Os8N has an ML-estimated incompressibility that is 348 GPa.